Calculated results with some random noise added

Q: What does approximate DFT-HSE06 give for a complex of In on a lattice site and a H interstitial in germanium-I?
A: The binding energy (positive if they attract) (between neutral defects) is 1.15 eV.